Machine-learning estimates, not calculations

Within ML-predicted HSE06, the -2 state of Sn_i in ZnTe (zinc-blende) is found to have a diffusion barrier of 0.87 eV.
Cd in interstitial configuration [0] in SiC (3C) was studied in estimated r2SCAN, where its rate-limiting migration barrier equals 1.91 eV.
Sulfur in place of one phosphorus atom beside substitutional chlorine on the phosphorus sublattice in zinc-blende InP was studied in ML-predicted HSE06, where its pair binding energy for a Fermi level at the valence band's top equals -0.51 eV.
Within estimated HSE06, a Cl_O substitution paired with interstitial Cr in α-Al2O3 is found to have a neutral-state association energy of 1.72 eV.
Within ML-estimated HSE06, mobile interstitial C, q = -2 in MgO (Fm-3m) (rock-salt) is found to have an energy barrier for diffusion (excluding formation) of 2.23 eV.
Na at a Hf site next to an O atom at an interstitial site in baddeleyite-type HfO2 was studied in ML-HSE06, where its complex binding energy for total charge +1 equals 1.95 eV.
Within ML-HSE06, a complex of Y substituting for Hf and a V_Hf vacancy in Hf0.5Zr0.5O2 in hafnia's polar orthorhombic form, with Hf and Zr in alternate (001) planes is found to have a complex binding energy for total charge -2 of 0.08 eV.
Within surrogate r2SCAN, interstitially diffusing Co, q = +2 in C (diamond-cubic) is found to have a long-range migration barrier of 1.02 eV.
Within surrogate HSE06, Ti_int^+1 in ZnSe (zinc-blende) is found to have a kinetic barrier to long-range diffusion of 1.34 eV.
Iron on the gallium site next to interstitial potassium in β-Ga2O3 was studied in ML-estimated HSE06 (remark: shallow levels aren't counted), where its +1/0 level relative to the VBM equals 3.19 eV.
Within ML-predicted HSE06, the nearest-neighbour pair of an interstitial N atom and a single K interstitial in monoclinic ZrO2 (P21/c) (remark: shallow levels aren't counted) is found to have a +3/+2 charge-state transition energy above the VBM of 1.81 eV.
Within ML-r2SCAN, Ru(i) in charge state +2 in Ge (diamond-cubic) is found to have a migration barrier of 0.84 eV.
The first-neighbour pair formed by substitutional F on the S site and the Mg_W substitutional defect in bulk 2H-WS2 was studied in ML-predicted HSE06, where its binding energy (positive if they attract) (F_S(+1) + Mg_W(-1) → F_S–Mg_W(0)) equals 1.99 eV.
Within ML-HSE06, Si in place of one B atom next to a Zn atom occupying a B site in h-BN is found to have a binding energy (positive if they attract) (Fermi level at the conduction band's bottom) of 0.24 eV.
Within estimated HSE06, an extra, interstitial Li atom beside a Be_La substitution in rhombohedral LaAlO3 (R-3c) is found to have a fixed-charge binding energy for Be_La(0) + Li_i(+1) → Be_La–Li_i(+1) of 0.87 eV.
Within ML-estimated HSE06, the Li_Ga-Na_Ga pair in wurtzite GaN (P63mc) (remark: shallow levels aren't counted) is found to have a ε(0/-1) referenced to the valence band edge of 1.1 eV.
Within surrogate HSE06, Li substituting for Be paired with a vacant Be site in wurtzite BeO (P63mc) is found to have a neutral-state association energy of 1.51 eV.
P on the Y sublattice directly beside Zn on the Y sublattice in cubic Y2O3 (Ia-3) was studied in estimated HSE06, where its binding energy for all-neutral constituents equals 2.98 eV.
Ru_i in charge state +1 in orthorhombic Si2N2O was studied in ML-estimated r2SCAN, where its migration barrier equals 0.79 eV.
The nearest-neighbour configuration of Sn occupying one Zn site and Ge occupying one Ga site in InGaZnO4 (P2/m) (an ordered alloy) was studied in estimated HSE06, where its complex binding energy with E_F at the conduction band's bottom equals -0.27 eV.
Within ML-estimated HSE06, a complex of a chlorine atom at an interstitial site and interstitial nitrogen in 2H-MoS2 is found to have a binding energy (positive if they attract) (between neutral defects) of 1.53 eV.
Ag replacing a Si atom next to a P atom occupying a Si site in β-Si3N4 was studied in ML-HSE06 (remark: shallow levels aren't counted), where its thermodynamic charge transition level (-2/-4) from the valence band equals 5.31 eV.
Within ML-estimated r2SCAN, the P interstitial in charge state 0 in WSe2 (bulk 2H) is found to have an energy barrier for diffusion (excluding formation) of 1.02 eV.
The interstitial Lu atom in the +3 charge state in AlN (P63mc) (wurtzite) was studied in surrogate r2SCAN, where its diffusion barrier equals 1.51 eV.